Machine-learning estimates, not calculations

compound	symmetry	system	theory	remark	result
zircon-type ZrSiO₄	-	gallium–nitrogen complex (Ga(O)–N(O))	ML-hybrid DFT (HSE06)	-	binding energy for Ga(O)• + N(O)′ ⇌ (Ga(O)–N(O))× (> 0 is attractive) 1.86 eV
cubic BN	-	cadmium–sodium complex (Cd(B)–Na(B))	estimated hybrid DFT (HSE06)	shallow levels aren't counted	(−2/−1) defect level above the top of the valence band 2.37 eV
β-Si₃N₄	-	germanium–antimony complex (Ge(Si)–Sb(Si))	ML-predicted hybrid DFT (HSE06)	shallow levels aren't counted	(−1/+1) defect level above the top of the valence band 3.49 eV
A-type La₂O₃	-	carbon–sodium complex (Cᵢ–Naᵢ)	surrogate hybrid DFT (HSE06)	-	binding energy for Cᵢ•• + Naᵢ• ⇌ (Cᵢ–Naᵢ)••• (> 0 is attractive) 0.02 eV
TiO2	I41/amd	H migration by the interstitial mechanism, anatase, charge -1	estimated DFT (r2SCAN)	-	migration barrier 0.71 eV
zinc-blende ZnS	-	hafnium–phosphorus complex (Hf(Zn)–P(Zn))	surrogate hybrid DFT (HSE06)	-	binding energy for Fermi energy at mid-gap (> 0 is attractive) 0.09 eV
rock-salt TiN	-	nitrogen-vacancy-assisted migration of nitrogen-site ruthenium	ML-DFT (r2SCAN)	-	migration barrier 3.9 eV
fcc Al	-	aluminum-vacancy-assisted migration of aluminum-site nickel	surrogate DFT (r2SCAN)	-	migration barrier 0.9 eV
3C-SiC	F-43m	Pt on Si's site next to vanadium (V, which isn't a vacancy) on C's site	ML-hybrid DFT (HSE06)	-	binding energy for Pt(Si)× + vanadium(C)• ⇌ (Pt(Si)–vanadium(C))• (> 0 is attractive) 1.47 eV
cubic In₂O₃	-	aluminum–copper complex (Al(In)–Cuᵢ)	ML-estimated hybrid DFT (HSE06)	-	binding energy for Al(In)• + Cuᵢ•• ⇌ (Al(In)–Cuᵢ)••• (> 0 is attractive) 0.34 eV
diamond cubic Si	Fd3̄m, No. 227	carbon–fluorine complex (C(Si)–F(Si))	estimated hybrid DFT (HSE06)	-	binding energy for C(Si)× + F(Si)•• ⇌ (C(Si)–F(Si))•• (> 0 is attractive) 0.98 eV
ordered Hf₀.₅Zr₀.₅O₂	Pc, No. 7	carbon–strontium complex (C(O)–Sr(Zr)), chemically ordered alloy	ML-hybrid DFT (HSE06)	shallow levels aren't counted	(0/+2) defect level below the bottom of the conduction band 2.4 eV
rutile SnO₂	-	germanium–selenium complex (Ge(Sn)–Se(O))	ML-predicted hybrid DFT (HSE06)	shallow levels aren't counted	(+2/+4) defect level above the top of the valence band 0.66 eV
quartz (SiO₂)	P3₂21, No. 154	arsenic–lithium complex (As(O)–Liᵢ)	ML-predicted hybrid DFT (HSE06)	shallow levels aren't counted	(−2/0) defect level below the bottom of the conduction band 0.46 eV
polar orthorhombic HfO₂	-	diffusion of interstitial nitrogen, singly negative	ML-predicted DFT (r2SCAN)	-	migration barrier 0.86 eV
MgO	Fm-3m	Cl on O's site next to Ga on Mg's site	ML-estimated hybrid DFT (HSE06)	-	binding energy for neutral defects (> 0 is attractive) 2.12 eV
CuAu-I ordered In₀.₅Ga₀.₅As	-	iron–potassium complex (Fe(In)–K(Ga)), chemically ordered alloy	estimated hybrid DFT (HSE06)	shallow levels aren't counted	(−1/0) defect level above the top of the valence band 0.31 eV
C	Fd3̄m, No. 227	tellurium–vacancy complex (Te(C)–Va(C))	ML-predicted hybrid DFT (HSE06)	shallow levels aren't counted	(0/+1) defect level below the bottom of the conduction band 3.43 eV
w-AlN	-	manganese–zinc complex (Mn(Al)–Zn(Al))	estimated hybrid DFT (HSE06)	shallow levels aren't counted	(0/+1) defect level above the top of the valence band 1.1 eV
monoclinic ZrO₂	-	calcium–chromium complex (Ca(Zr)–Crᵢ)	surrogate hybrid DFT (HSE06)	shallow levels aren't counted	(+1/+3) defect level above the top of the valence band 0.58 eV
cubic ZnTe	-	vacancy–vacancy complex (Va(Te)–Va(Zn))	ML-hybrid DFT (HSE06)	-	binding energy for neutral defects (> 0 is attractive) 3.09 eV
zinc-blende CdTe	F-43m	Al on Cd's site next to La on Cd's site	ML-hybrid DFT (HSE06)	-	binding energy for Fermi energy at the conduction band edge (> 0 is attractive) -0.17 eV
zinc-blende Si₀.₅Ge₀.₅	-	arsenic–vacancy complex (As(Ge)–Va(Ge)), chemically ordered alloy	estimated hybrid DFT (HSE06)	shallow levels aren't counted	(0/+1) defect level above the top of the valence band 0.16 eV
θ-Al₂O₃	-	boron–beryllium complex (B(Al)–Be(Al))	estimated hybrid DFT (HSE06)	-	binding energy for B(Al)• + Be(Al)• ⇌ (B(Al)–Be(Al))•• (> 0 is attractive) -0.04 eV
β-Ga₂O₃	-	cadmium–sodium complex (Cd(Ga)–Naᵢ)	ML-hybrid DFT (HSE06)	shallow levels aren't counted	(+1/+2) defect level above the top of the valence band 0.28 eV
2H-WSe₂	-	phosphorus–titanium complex (P(Se)–Ti(W))	ML-predicted hybrid DFT (HSE06)	-	binding energy for Fermi energy at the conduction band edge (> 0 is attractive) -1.18 eV
cubic Y2O3	Ia-3	Ti on Y's site next to interstitial O	ML-hybrid DFT (HSE06)	-	binding energy for Ti(Y)• + Oᵢ′′ ⇌ (Ti(Y)–Oᵢ)′ (> 0 is attractive) 0.96 eV
ceria (CeO₂)	Fm3̄m, No. 225	tin–copper complex (Sn(Ce)–Cuᵢ)	estimated hybrid DFT (HSE06)	shallow levels aren't counted	(+2/+3) defect level above the top of the valence band 0.47 eV
wurtzite GaN	P6₃mc, No. 186	tungsten–chromium complex (W(Ga)–Crᵢ)	ML-hybrid DFT (HSE06)	shallow levels aren't counted	(+2/+3) defect level above the top of the valence band 1.27 eV
tungstenite (WS₂)	P6₃/mmc, No. 194	rhenium–copper complex (Re(W)–Cuᵢ)	ML-predicted hybrid DFT (HSE06)	-	binding energy for Re(W)× + Cuᵢ× ⇌ (Re(W)–Cuᵢ)× (> 0 is attractive) 0.66 eV
alpha-quartz GeO2	P3121	Al on Ge's site next to As on O's site	surrogate hybrid DFT (HSE06)	shallow levels aren't counted	(−1/0) defect level above the top of the valence band 3.7 eV
tetragonal SrTiO₃	-	calcium–iron complex (Ca(Ti)–Fe(Ti))	estimated hybrid DFT (HSE06)	shallow levels aren't counted	(−2/−1) defect level above the top of the valence band 1 eV